ML estimates for materials that may not exist (not simulated directly):

ML-DFT-r2SCAN predicts that Sn2Au3Sb in Cmcm, orthorhombic has a reflectance (450 nm) of 70 %.
ML-DFT-r2SCAN gives Ga2Pt4Ba in P4_2/mnm, tetragonal a reflectance (450 nm) of 54 %.
ML-DFT-r2SCAN gives FeNiCa2C2 in P4_2/mnm, tetragonal a reflectance (450 nm) of 38 %.
ML-DFT-r2SCAN predicts that GaCdTb in P-62m, hexagonal has a reflectance (450 nm) of 56 %.
ML-DFT-r2SCAN gives Pt2CaSr in Amm2, orthorhombic a reflectance (450 nm) of 42 %.
ML-DFT-r2SCAN predicts that PdAgZn8Mg10 in C222, orthorhombic has a reflectance (450 nm) of 82 %.
ML-DFT-r2SCAN gives SnCu3Sr2Ba6 in C2/m, monoclinic a reflectance (450 nm) of 40 %.
ML-DFT-r2SCAN gives SnCu3Pd12 in P4/mmm, tetragonal a reflectance (450 nm) of 60 %.
ML-DFT-r2SCAN gives ZnAg6Mg in P4/mmm, tetragonal a reflectance (450 nm) of 67 %.
ML-DFT-r2SCAN gives BaIr6W12 in R-3m a reflectance (450 nm) of 55 %.
ML-r2SCAN+rVV10 predicts that Y4PTe2Se in P1, triclinic has a reflectance (450 nm) of 22 %.
ML-r2SCAN+rVV10 predicts that Bi7In8Sb in F-43m, cubic has a reflectance (450 nm) of 44 %.
ML-DFT-r2SCAN predicts that Au2MgY in C2/m, monoclinic has a reflectance (450 nm) of 50 %.
ML-DFT-r2SCAN predicts that Mg3CrAu12 in P4/mmm has a reflectance (450 nm) of 52 %.
ML-DFT-r2SCAN gives Sc2SiSe in P4/mmm a reflectance (450 nm) of 39 %.
ML-DFT-r2SCAN gives CuPdLaC2 in I-4m2, tetragonal a reflectance (450 nm) of 39 %.
ML-DFT-r2SCAN gives InRuMg2 in P6_3/mmc, hexagonal a reflectance (450 nm) of 47 %.
ML-DFT-r2SCAN predicts that Lu2AlPd18S3 in P4/mmm has a reflectance (450 nm) of 52 %.
ML-DFT-r2SCAN gives Ti4PdHf in P6/mmm, hexagonal a reflectance (450 nm) of 52 %.
ML-DFT-r2SCAN gives Li2ZnGe in Cmcm a reflectance (450 nm) of 56 %.
ML-DFT-r2SCAN gives Ga2Ir2Ce in I4/mmm, tetragonal a reflectance (450 nm) of 49 %.
ML-DFT-r2SCAN gives SrPd4CuAl2 in R-3m a reflectance (450 nm) of 51 %.
ML-DFT-r2SCAN predicts that Pd4Zr2ScGe4 in Immm, orthorhombic has a reflectance (450 nm) of 49 %.
ML-DFT-r2SCAN predicts that Zr2V in Fd-3m, cubic has a reflectance (450 nm) of 55 %.
ML-r2SCAN+rVV10 predicts that Y3Hf9SnN7 in I4mm has a reflectance (450 nm) of 41 %.
ML-DFT-r2SCAN predicts that MoNbSi2Sb2 in P2_1/m, monoclinic has a reflectance (450 nm) of 52 %.
ML-DFT-r2SCAN gives Sc2Fe3 in I4/mmm, tetragonal a reflectance (450 nm) of 48 %.
ML-DFT-r2SCAN predicts that Mg2Ca2Si in Cmc2_1, orthorhombic has a reflectance (450 nm) of 54 %.
ML-r2SCAN+rVV10 gives Y8GeSb3Te4 in R-3m, rhombohedral a reflectance (450 nm) of 33 %.
ML-DFT-r2SCAN gives GaW in P6_3/mmc, hexagonal a reflectance (450 nm) of 46 %.
ML-DFT-r2SCAN gives Au15PdGaSr6 in P6mm, hexagonal a reflectance (450 nm) of 47 %.
ML-DFT-r2SCAN gives W2Ir3Al in P4/mmm a reflectance (450 nm) of 56 %.